Estimated by a model fitted to DFT

When Lu on Hf's site next to Te on O's site in HfO2 (Pca21) is calculated with estimated HSE06, the binding energy Eb (positive = bound) for Lu_Hf′ + Te_O^{••} ⇌ (Lu_Hf–Te_O)^{•} is 0.71 eV.